Estimates, from a fitted model

# ML-estimated enthalpy of formation from the elements [eV per atom]; ML-estimated volume per atom [Å³]; ML-estimated modulus of compression [GPa]
Dy2SSe2 | -2.22 25.0 70
I3KSr | -1.85 42.9 14.5
H9Lu7O23Sn4 | -2.46 10.50 126
TiC0.192N0.768 | -1.66 9.75 289
FeBrO | -1.25 18.41 32.6
Ba3N2 | -0.67 27.6 36.7
Cs2Sb3 | -0.46 45.7 12.3
Al11Tb3 | -0.41 19.23 80
GeWBr2Cl6 | -0.90 28.7 10.7
La2Tm4Te6S3 | -1.86 29.2 54
AsCl5 | -0.59 28.9 7.6
Y4Mg | -0.07 30.9 41.0
LiO6TaW | -2.60 11.35 135
FeTe3 | -0.15 24.9 56
Br3Sc | -1.99 30.5 15.5
GaGdPd | -0.89 19.82 93
Pd3S4Tb | -0.99 18.24 116
CuInNi2 | -0.15 13.18 146
Br4SY2 [C2/c, monoclinic] | -2.23 30.0 25.2
CrN2 | -0.38 7.92 332
Na3Y2 | 0.04 37.2 16.9
Fe3Hf | -0.21 13.65 156
Ca5La14O26 | -3.61 15.90 109
Br2Ca2Li2N3P | -1.44 16.29 57
I3Ir | -0.22 32.2 22.8
InCoCu [P63/mmc] | 0.01 14.24 121
Br2Gd2O6TaTb | -3.35 16.30 92
Ir0.91Te0.03Se1.97 | -0.40 19.51 113
CClO2Y | -2.44 17.36 48.0
Cl6K2NaNd | -2.41 29.2 19.7
Ga5Sc | -0.36 17.87 74
Al3MoP5 | -0.63 16.94 111